## Cu4Ag [Pmmn]
ML-DFT-r2SCAN results
enthalpy of formation: 0.08 eV atom⁻¹

## ScHTe [P-6m2]
ML-DFT-r2SCAN results
enthalpy of formation: -1.06 eV atom⁻¹

## VZnP2O7 [P-1]
ML-r2SCAN+U results
enthalpy of formation: -2.39 eV atom⁻¹

## CdAs2F12 [P-1]
ML-r2SCAN+rVV10 results
enthalpy of formation: -2.39 eV atom⁻¹